# Approximate values from a learned model (not first-principles results)

[ML-r2SCAN with HSE06 band edges] Ir2Si contact on InAlP2 (110) (remark: this method failed a lab check): n-type barrier height = 1.04 eV
[ML-r2SCAN with HSE06 band edges] CrSi contact on Si (110) (remark: this method failed a lab check): n-type barrier height = 0.49 eV
[ML-r2SCAN with HSE06 band edges] YGa contact on H-terminated diamond (001) (remark: this method failed a lab check): n-type barrier height = 3.46 eV
[ML-r2SCAN with HSE06 band edges] YC2 contact on ZnS (001) (remark: this method failed a lab check): n-type barrier height = 0.81 eV
[ML-r2SCAN with HSE06 band edges] LaTe contact on GaN (000-1) (remark: this method failed a lab check): n-type barrier height = 1.34 eV
[ML-r2SCAN with HSE06 band edges] NbIr contact on H-terminated diamond (001) (remark: this method failed a lab check): n-type barrier height = 4.47 eV
[ML-r2SCAN with HSE06 band edges] ZrPt3 on BP(110) (remark: this method failed a lab check): n-type barrier height = 1.27 eV
[ML-r2SCAN with HSE06 band edges] NbB2 contact on ZnO (10-10) (remark: this method failed a lab check): n-type barrier height = -0.05 eV
[ML-r2SCAN with HSE06 band edges] NbB2 contact on GaN (10-10) (remark: this method failed a lab check): n-type barrier height = 0.75 eV
[ML-r2SCAN with HSE06 band edges] NbCrN contact on α-Ga2O3 (0001) (remark: this method failed a lab check): n-type barrier height = 0.49 eV
[ML-r2SCAN with HSE06 band edges] Pd5B2 on 4H-SiC(0001) (remark: this method failed a lab check): n-type barrier height = 1.51 eV
[ML-r2SCAN with HSE06 band edges] V2B3 contact on AlN (10-10) (remark: this method failed a lab check): n-type barrier height = 2.68 eV
[ML-r2SCAN with HSE06 band edges] Ta2Co contact on InP (001) (remark: this method failed a lab check): n-type barrier height = 0.41 eV
[ML-r2SCAN with HSE06 band edges] Ca2N contact on InGaP2 (001) (remark: this method failed a lab check): n-type barrier height = 0.58 eV
[ML-r2SCAN with HSE06 band edges] Sc5Si3 contact on AlGaN2 (0001) (remark: this method failed a lab check): n-type barrier height = 0.71 eV
[ML-r2SCAN with HSE06 band edges] Zr2Rh contact on diamond (111) (remark: this method failed a lab check): n-type barrier height = 4.10 eV